A fitted model's guesses for possibly hypothetical materials:

With ML-r²SCAN with HSE06 band edges, we obtain for Ta on Y's site in Cs3Y(PO4)2 (space group P21) (remark: further charges may be stable) an acceptor level (0/-1) below E_c of 0.28 eV. With ML-DFT (r2SCAN), we obtain for EuMgPt2Si2 (space group P-3m1, #164) a shear sound velocity of 2.31 km/s.